* Sc5S3 (space group P63/mcm): ML-r²SCAN formation energy with spin-orbit coupling -1.54 eV/atom